Estimated by a model fitted to DFT

P63/mmc Ru(10-10) on Pm-3m Po(100) by surrogate r²SCAN+rVV10 => ideal work of separation 2.6 J/m²
I4/mcm Pt3Ge(112) on Fm-3m Co2FeSi(110) by surrogate r²SCAN+rVV10 => ideal work of separation 3.8 J/m²
NbGa3 (001) (I4/mmm)/YIr2 (100) (Fd-3m) interface by surrogate r²SCAN+rVV10 => ideal work of separation 4 J/m²
P4/mbm Nb3B2(100) on Fm-3m TbAs(100) by surrogate r²SCAN+rVV10 => ideal work of separation 2.4 J/m²
Fe3Al (100) (Fm-3m)/ZnIn2Se4 (100) (I-4) interface by surrogate r²SCAN+rVV10 (remark: this method failed a lab check: work of separation) => ideal work of separation 1.7 J/m²
Co2Si (001) (Pnma)/LaSe (100) (Fm-3m) interface by surrogate r²SCAN+rVV10 => ideal work of separation 2.3 J/m²
Ta2O5 (100) (C2/c)/RbTbS2 (10-14) (R-3m) interface by surrogate r²SCAN+rVV10 => ideal work of separation 0.7 J/m²
I4/mmm In(101) on P4/mmm FePt(100) by surrogate r²SCAN+rVV10 => ideal work of separation 2.9 J/m²
Ag (001)/V2O5 (001) (shcherbinaite type) by surrogate r²SCAN+rVV10 (remark: this method failed a lab check: a work of adhesion's change between two substrates) => ideal work of separation 0.8 J/m²
NbTe2 (10-1) (C2/m)/LaN (100) (Fm-3m) interface by surrogate r²SCAN+rVV10 (remark: this method failed a lab check: work of separation) => ideal work of separation 0.6 J/m²
Pm-3m LaSn3(111) on P63/mmc K3P(10-10) by surrogate r²SCAN+rVV10 (remark: this method failed a lab check: work of separation) => ideal work of separation 0.6 J/m²
VN (100) (Fm-3m)/K3As (10-11) (P63/mmc) interface by surrogate r²SCAN+rVV10 (remark: this method failed a lab check: work of separation) => ideal work of separation 0.5 J/m²
P63/mmc Pt2Si3(0001) on Pnma TlF3(101) by surrogate r²SCAN+rVV10 (remark: this method failed a lab check: work of separation) => ideal work of separation 4.3 J/m²
Na2O (111) (Fm-3m)/Au2O3 (010) (Fdd2) interface by surrogate r²SCAN+rVV10 => ideal work of separation 1.7 J/m²
NbPd3 (001) (I4/mmm)/V3Sn (100) (Pm-3n) interface by surrogate r²SCAN+rVV10 => ideal work of separation 4.1 J/m²
Ga2O3 (01-12) (R-3c)/LaAsTe (001) (Pnma) interface by surrogate r²SCAN+rVV10 => ideal work of separation 1.1 J/m²
P-3m1 Ta2C(0001) on Fm-3m Ni(111) by surrogate r²SCAN+rVV10 => ideal work of separation 5.4 J/m²
R-3m BaSiF6(10-10) on P42/nmc ZrO2(001) by surrogate r²SCAN+rVV10 => ideal work of separation 0.5 J/m²
InBi (102) (P4/nmm)/Ni (100) (Fm-3m) interface by surrogate r²SCAN+rVV10 => ideal work of separation 2.3 J/m²
TaN (10-10) (P-6m2)/Mo3B2 (100) (P4/mbm) interface by surrogate r²SCAN+rVV10 => ideal work of separation 2.8 J/m²
Ni3C (11-23) (R-3c)/SiO2 (110) (I-42d) interface by surrogate r²SCAN+rVV10 (remark: this method failed a lab check: work of separation) => ideal work of separation 1.7 J/m²
Mo2N (001) (I41/amd)/RuO2 (100) (P42/mnm) interface by surrogate r²SCAN+rVV10 => ideal work of separation 3.6 J/m²
NaH (100) (Fm-3m)/Dy2O2Te (101) (I4/mmm) interface by surrogate r²SCAN+rVV10 => ideal work of separation 0.5 J/m²
Co2AlSi2 (11-20) (P-3m1)/LuIr2 (110) (Fd-3m) interface by surrogate r²SCAN+rVV10 => ideal work of separation 4.1 J/m²